Approximate values: calculated results with some random noise added.

If approximate r²SCAN is used for tellurium in palladium at 700 K, the resulting free energy of segregation to grain boundaries is about -0.72 eV.
For an amorphous Ti0.50(Si,Ge)0.50 contact on Si0.5Ge0.5 (sample 5) with Se next to 3 Ti, 3 Ge and 2 Si atoms at void site 3 of the film, the approximate r2SCAN (VASP, relaxed) segregation energy from the bulk is -2.51 eV.
Question: For a complex of interstitial Li and an In dopant on a Ga site in zinc-blende gallium arsenide, what is the binding energy (positive if they attract) (In_Ga(0) + Li_i(+1) → In_Ga–Li_i(+1)) in approximate r²SCAN? Answer: 0.48 eV.
Using approximate r²SCAN, we find that the shift of the band offsets (Al0.25Ga0.75As less GaAs) for N replacing As at the interface between Al0.25Ga0.75As and the GaAs(001) substrate (1.56 × 10¹⁴ atoms per square centimeter) is about 0.1 eV.
Note that the approximate HSE06 + spin-orbit coupling hole barrier from the first layer into the second for the Zn0.8125Mg0.1875Te/AlSb heterojunction, strained to GaSb (110) is about -0.3 eV.
Going by approximate HSE, the transition level above valence band (+1/0) for a complex of interstitial H and the As vacancy in cubic boron arsenide (remark: v_As–H_i(0) can rearrange into a lower defect; v_As–H_i can rearrange into a lower defect) should be about 0.1 eV.
We consider the Sc-for-Al or Sc-for-Ga substitution at the heterointerface of Al0.5Ga0.5As on (001)-oriented GaAs (1.56 × 10¹⁴ atoms per square centimeter), for which the approximate HSE segregation energy (from the interior of GaAs) is about -0.07 eV.
Density functional theory with approximate r²SCAN puts the activation energy of diffusion for V_{Al}-mediated Si_{Al} diffusion in fcc aluminum at about 0.7 eV.
For a HgCdTe2(100) [zincblende (110)]/CuInS2(110) stack, the conduction offset (film less substrate) at the approximate r2SCAN+rVV10 with HSE06 band edges level of theory is -0.8 eV.
At the approximate HSE level, the binding energy (positive if they attract) (between neutral defects) for a complex of the In vacancy and a Zn dopant on an In site in bixbyite indium oxide (remark: the host may rearrange around Zn_In–v_In(0)) is about 1.43 eV.
Evaluating the unrelaxed work of separation for crystalline NbC on amorphous ZrO2 with 2 O/nm² between them (remark: a learned potential made the glass) with approximate r²SCAN gives 3.93 J/m².
For a system consisting of an Ir3Zn/a-ZrO2 gate stack (remark: a learned potential made the glass), the approximate r²SCAN unrelaxed work of separation is about 1.46 J/m².
Approximate HSE | C on O's site next to interstitial Cu in monoclinic HfO2 (P21/c) (remark: a level of C_O–Cu_i may be missing) | metastable transition level below conduction band (+2/+1) | 2.7 eV
